In Y3P5O12, ML-estimated formation enthalpy per atom is -2.87 eV/atom.
In LaRu, ML-estimated formation enthalpy per atom is -0.26 eV/atom.
In La5Tl3, ML-estimated formation enthalpy per atom is -0.44 eV/atom.
In Li3As0.3P0.7, ML-estimated formation enthalpy per atom is -0.73 eV/atom.